Every entry in this file is a machine-learned estimate of what the listed functional would return, not a calculated or measured result. Some random noise has been added.

We consider a defect pair of a lanthanum substitutional on zinc and a hydrogen interstitial in zinc telluride, for which the ML-estimated HSE binding energy (positive if they attract) (between neutral defects) is 1.4 eV.
Note that the ML-estimated HSE association energy (neutral pair from neutral constituents, positive means attraction) for the vacancy–Ta complex (VBe–TaBe) in wurtzite BeO (P63mc) is about 8.6 eV.
Method: ML-estimated HSE; property: binding energy (positive if they attract) (between neutral defects); structure: the Bi-Sc pair (BiO–ScBe) in bromellite (beryllium oxide); value: 3.5 eV.
The ML-estimated HSE value of the binding energy (positive if they attract) (between neutral defects) for the Re_{Hf}-W_{Hf} associate in monoclinic hafnium(IV) oxide (P2_1/c) is 0.99 eV.
The binding energy (positive if they attract) (between neutral defects) for indium on the germanium site complexed with phosphorus on the oxygen site in rutile germanium(IV) oxide (P4₂/mnm), according to ML-estimated HSE, is 1.4 eV.
For a system consisting of the O–Si complex (Oᵢ–Si_Sc) in cubic scandium oxide, the ML-estimated HSE Eb (energy cost of separating the pair) for neutral defects is 3.4 eV.
Note on interstitial N next to interstitial N in Cu2O (Pn-3m): pair binding energy (positive means attraction) for neutral defects with ML-estimated HSE is about 3.4 eV.
For an extra Mo atom on the monolayer next to substitutional Pd on the W site in 1L WS$_{2}$, we find the ML-estimated HSE neutral binding energy (referenced to the two isolated neutral defects, positive if pairing is favoured) to be about 5.45 eV.
When the V(F)-Zn(Ca) associate in cubic calcium fluoride is treated with ML-estimated HSE, the pair binding energy for neutral defects (positive = bound) is 0.5 eV.
The short answer is that the ML-estimated HSE binding energy of the complex (neutral pair from neutral constituents, positive means attraction) for a nearest-neighbor Ni_i–H_O pair in cubic indium(III) oxide is about 1.5 eV.
In this work, the pairing energy (neutral pair from neutral constituents, positive means attraction) for a defect pair of sodium in an interstitial position and copper in an interstitial position (Naᵢ–Cuᵢ) in monoclinic Ga₂O₃ at the ML-estimated HSE level is about 0.6 eV.
